These calculated values have been blurred a little, so none is exact

Within approximate HSE06, a nearest-neighbor pair of a gallium atom occupying an aluminum site and calcium substituting for aluminum in α-Al2O3 is found to have a +2/+1 charge-state transition energy above the VBM of 0.1 eV.

Within approximate HSE06, a complex of a single N atom replacing O and the Ga_Hf substitutional defect at nearest-neighbour separation in HfZrO4 [Pc] (an ordered alloy) is found to have a binding energy (positive if they attract) (between neutral defects) of 1.63 eV.

Ti replacing a Zr atom next to an extra, interstitial O atom in monoclinic ZrO2 [P21/c] was studied in approximate HSE06, where its complex binding energy, Ti_Zr(0) + O_i(+2) → Ti_Zr–O_i(+2) equals 0.06 eV.

Calcium replacing a hafnium atom next to a N_O substitution in monoclinic HfO2 was studied in approximate HSE06, where its binding energy associated with Ca_Hf(-2) + N_O(+4) → Ca_Hf–N_O(+2) equals 2.44 eV.

The Al_Ge-Sn_Ge pair in α-Ge was studied in approximate HSE06, where its binding energy (positive if they attract) (Al_Ge(-1) + Sn_Ge(0) → Al_Ge–Sn_Ge(-1)) equals 0.06 eV.

Sc(La) diffusing via V(La) in the -3 charge state in hexagonal La2O3 was studied in approximate r2SCAN, where its energy barrier for diffusion (excluding formation) (within the (0 0 1) plane) equals 1.8 eV.

Within approximate HSE06, the Al vacancy beside N at an O site in rhombohedral LaAlO3 is found to have a -3/-4 level below the conduction band minimum of 2.62 eV.

Within approximate HSE06, B on C's site next to Ga on Si's site in 4H-SiC (remark: B_C–Ga_Si(+4) can rearrange into a lower defect; B_C–Ga_Si(+4) may not be converged; at or just beyond a band edge in HSE06) is found to have a ε(+4/0) − E_V of 0.19 eV.

Within approximate HSE06, a nearest-neighbor pair of Sc at a Ga site and Sc replacing a Ga atom in wurtzite GaN is found to have a binding energy, neutral complex from neutral partners of 0.13 eV.

B at a Si site next to substitutional Ga on the Si sublattice in zinc-blende SiGe (an ordered alloy) was studied in approximate HSE06 (remark: B_Si–Ga_Si(-2) can rearrange into a lower defect; B_Si(-1) can rearrange into a lower defect), where its binding energy with the Fermi level at mid-gap equals -0.54 eV.

Interstitial P in charge state -1 in CaF2 (fluorite-type) was studied in approximate HSE06, where its rate-limiting migration barrier (within the (1 1 1) plane) equals 0.48 eV.

Within approximate HSE06, N in place of one O atom in β-Ga2O3 [C2/m] is found to have a ε(+2/+1) referenced to the valence band edge of 1.38 eV.